an ML model of a dielectric-dependent hybrid + spin-orbit coupling predicts that the BaZrO3/K0.5Na0.5Ta0.25Nb0.75O3 heterojunction, strained to La0.5Y0.5Sc0.75Lu0.25O3 (001) (remark: this method failed a lab check) has a valence band discontinuity ΔE_v (positive if higher in BaZrO3) of -0.4 eV.

an ML model of a dielectric-dependent hybrid + spin-orbit coupling predicts that La0.5Y0.5ScO3/LaAl0.25Sc0.75O3 on SrTiO3(001) (remark: this method failed a lab check) has a valence band discontinuity ΔE_v (positive if higher in La0.5Y0.5ScO3) of 0.0 eV.

an ML model of a dielectric-dependent hybrid + spin-orbit coupling predicts that the β-(AlxGa1−x)2O3 (x = 0.75)/β-Al0.5In0.25Ga1.25O3 heterojunction, strained to β-AlGaO3 (010) (remark: this method failed a lab check) has a valence band discontinuity ΔE_v (positive if higher in β-Al1.5Ga0.5O3) of -0.3 eV.

an ML model of a dielectric-dependent hybrid + spin-orbit coupling gives the LaScxY1−xO3 (x = 0.75)/BaxPb1−xZrO3 (x = 0.5) heterojunction, strained to LaScO3 (001) (remark: this method failed a lab check) a valence band discontinuity ΔE_v (positive if higher in LaSc0.75Y0.25O3) of -0.6 eV.